Estimates, from a fitted model

# ML-estimated mean atomic volume [Å³]; ML-estimated thermal conductivity λ [W/mK]; ML-estimated Young's modulus [GPa]
Rb₂NaAsO₄: 17.42 1.2 44
CrIO: 20.4 5.8 57
Ba3Sr2Si2N6 [C2/c]: 17.93 1.6 80
Al₂H₁₂I₄N₂O₅F₂: 14.78 1.0 22
CuH₅C₆Se₀.₇S₀.₃: 11.54 2.5 18
PrB₆Se₈: 21.0 3.5 47
InAg₁.₇₅Sb₅.₆₃₅Bi₀.₁₁₅Se₁₁: 26.2 0.53 37
Pb₃Se₂Br₂ [No. 12]: 30.5 0.48 34
Y₁₃O₂₀: 14.91 14 180
Cs2CaO2: 24.0 1.1 39
Ba2LiPO6 [Fm-3m]: 13.45 1.9 100
Ga2S3I: 26.3 2.0 37
Rb₂Cd₂PdBr₈: 31.9 0.51 19
RbV₃HgO₉: 15.76 1.2 54
K₂Na₃CrO₄: 15.56 1.8 60
ErSiZn: 19.20 14 150
Zr2O3H14: 8.43 2.9 54
Ca₆Na₂Mn₂Ru₂O₁₇: 11.79 2.1 150
LiEu₂CN₂Br₃: 21.8 1.9 41
Cu₀.₁₈Hf₀.₉₈Zr₀.₀₂Se₂: 23.5 1.2 72
H₈S₃: 14.27 3.4 8
GaH₅SeI₃O₂: 21.2 1.0 16
Cs₂LiFeBr₆: 31.5 0.73 20
LaCu₂Au₂: 18.77 27 70
LaBiTe: 31.9 11 78
FeCaN: 15.09 6.9 130
BH₃CNF: 9.29 4.2 22
Na2PdF6: 12.99 2.1 44
DyB2Hf3: 17.33 18 180
FeAg₂GeS₄: 21.2 0.78 55
CsEuGeSe₄ [No. 4]: 31.3 0.79 27
Ba₂CaGa₂CuF₁₄: 13.37 1.5 73